{"compound": "PdLa4N2", "space_group": "#63", "system": "neutral V_N, under nitrogen-rich conditions", "method": "ML-PBEsol", "defect formation energy [eV]": 3.19}
{"compound": "Mg6PtNa", "space_group": "#123", "system": "(101) face", "method": "ML-PBEsol", "surface energy [J m⁻²]": 0.72}
{"compound": "Sc15Bi16YO48", "space_group": "#146", "method": "ML-r2SCAN", "static relative permittivity": 37.5}
{"compound": "amorphous germanium-antimony-selenium (16 at.% Ge, 81 at.% Sb and 3 at.% Se)", "method": "an ML model of a learned potential", "mass density (ρ) [g/cm3]": 5.68}
{"compound": "InSc2", "space_group": "#187", "system": "(10-10) face", "method": "ML-r2SCAN", "work function φ [eV]": 3.77}
{"compound": "In0.4375Al0.3125Ga0.25As/AlP0.0625As0.9375 interface, pseudomorphic on GaAs(001)", "method": "ML-HSE06 with spin–orbit coupling", "remark": "this method failed a lab check", "conduction-band edge of the second layer above that of the first layer [eV]": 0.14}
{"compound": "amorphous Si74Ti14Na12 oxide", "method": "ML-r2SCAN+rVV10", "remark": "a learned potential made the glass", "energy of formation from the elements [eV per atom]": -2.97}
{"compound": "1L PtS2 in contact with WSi2 (110)", "method": "ML-r2SCAN+rVV10 with HSE06 band edges", "remark": "this method failed a lab check", "n-type Schottky barrier height [eV]": 1.09}
{"compound": "Na2CuTiO4", "space_group": "P321", "method": "ML-r2SCAN+U", "K_0 [GPa]": 105}
{"compound": "PbSe2", "space_group": "#44", "system": "(010) face", "method": "ML-r2SCAN+rVV10", "ionization potential [eV]": 4.90}
{"compound": "SnPuO4", "space_group": "#65", "method": "ML-PBE0", "ε_∞": 4.42}
{"compound": "AuFeLi2O4", "space_group": "#10", "system": "(20-1) face", "method": "ML-r2SCAN", "ionization potential [eV]": 4.94}
{"compound": "Ni2SrGe2", "space_group": "#139", "method": "ML-r2SCAN", "electron-phonon resistivity at 300 K [uOhm cm]": 30.3}
{"compound": "PtRhGe2", "space_group": "#164", "method": "ML-r2SCAN", "K_0 [GPa]": 167}
{"compound": "C12H16N4O6S", "space_group": "P21", "method": "ML-HSE06", "estimated E_g [eV]": 4.14}
{"compound": "Fm-3m TiN(100) on I-42d MgSiAs2(110)", "method": "ML-r2SCAN+rVV10 with HSE06 band edges", "remark": "this method failed a lab check", "n-type Schottky barrier height [eV]": 0.93}
{"compound": "amorphous Y-Si-Mg-O (cation ratio Y:Si:Mg = 52:28:20)", "method": "ML-r2SCAN", "remark": "a learned potential made the glass", "form. energy [eV per atom]": -3.40}
{"compound": "CdAs2", "space_group": "#98", "system": "Se_As", "method": "ML-HSE06", "remark": "further charges may be stable", "charge-state transition level (0/+) referenced to the VBM [eV]": 0.93}
{"compound": "Si2N2O (010)/Zn (0001) interface", "method": "ML-r2SCAN+rVV10 with HSE06 band edges", "n-type Schottky barrier height [eV]": 4.06}
{"compound": "CuTiGe", "space_group": "#62", "system": "(201) face", "method": "ML-r2SCAN", "r2SCAN-calculated hydrogen adsorption energy ΔE_H [eV]": -0.69}
{"compound": "TaScC", "space_group": "#63", "method": "ML-r2SCAN+rVV10", "plasma energy ħω_p [eV]": 3.70}
{"compound": "amorphous In79P17Bi4 oxide", "method": "ML-r2SCAN", "remark": "a learned potential made the glass", "ε(0)": 14.8}
{"compound": "CuCs2I", "space_group": "#123", "system": "neutral V_Cu, under copper-rich conditions", "method": "ML-r2SCAN+rVV10", "defect formation energy [eV]": -0.25}
{"compound": "InSr3As3", "space_group": "#62", "method": "ML-r2SCAN+rVV10", "shear modulus of elasticity [GPa]": 26.7}
{"compound": "Re3Cs3S4I4", "space_group": "#225", "method": "ML-r2SCAN and r2SCAN+rVV10", "static relative permittivity": 5.91}
{"compound": "VBa2N3", "space_group": "#64", "system": "C_N, under the most favorable growth conditions for the defect", "method": "ML-r2SCAN with HSE06 band edges", "remark": "further charges may be stable", "ΔH_f (E_F = E_VBM + E_g/2) [eV]": 1.35}
{"compound": "Sr4KP2I3", "space_group": "#166", "system": "(0001) face", "method": "ML-r2SCAN", "surface energy [J m⁻²]": 0.24}
{"compound": "Sc2CSe", "space_group": "#194", "method": "ML-r2SCAN", "electron-phonon resistivity at 300 K [uOhm cm]": 43.1}
{"compound": "P63/mmc MoTe2(0001) on F-43m InSb(110)", "method": "ML-r2SCAN+rVV10 with HSE06 band edges", "valence-band edge of the film above that of the substrate [eV]": -0.50}
{"compound": "Cu2GdCsP2", "space_group": "#164", "system": "(0001) face", "method": "ML-RPBE", "E_ads(H) from RPBE [eV]": 0.13}
{"compound": "V2Ba3O3S4", "space_group": "#173", "method": "ML-r2SCAN", "mean linear CTE at 300 K [10⁻⁶/K]": 13.9}
{"compound": "amorphous Zn-Sc-B-O (cation ratio Zn:Sc:B = 52:30:18)", "method": "ML-r2SCAN", "remark": "a learned potential made the glass", "ε(0)": 13.6}